The following values are all machine-learning estimates of the named functional's results, rather than calculations or measurements. Some random noise has been added.

In the case of the H_Ge–Au_i pair in diamond-cubic germanium, the complex binding energy (neutral pair from neutral constituents, positive = bound) from surrogate hybrid DFT (HSE06) is 2.6 eV.
Next is the carbon-ruthenium pair (C_Si–Ru_i) in zinc-blende SiGe (No. 216, an ordered alloy), where surrogate hybrid DFT (HSE06) puts the binding energy (neutral pair from neutral constituents, energy released on pairing) at about 0.4 eV.
The table lists the surrogate hybrid DFT (HSE06) binding energy of the complex for neutral pair from neutral constituents (energy released on pairing) for substitutional Bi adjacent to substitutional N in silicon (Si) as 1.7 eV.
Based on surrogate hybrid DFT (HSE06), the pairing energy (neutral defects, energy released on pairing) for a complex of a N dopant on a Si site and a Ru dopant on a Ge site in zinc-blende Si₀.₅Ge₀.₅ (No. 216, an ordered alloy) is estimated at about 1.9 eV.
The surrogate hybrid DFT (HSE06) result for the pairing energy (> 0 is attractive) for neutral defects of boron incorporated on the germanium sublattice adjacent to niobium incorporated on the germanium sublattice (BGe–NbGe) in zinc-blende Si0.5Ge0.5 (F-43m, #216, long-range-ordered alloy) is about 1.15 eV.
